formula, symmetry, theory, reflectance at 450 nm [%]
rhombohedral Ta16NbSi2Ni16, "R3m, no. 160", ML-r2SCAN meta-GGA, 54.0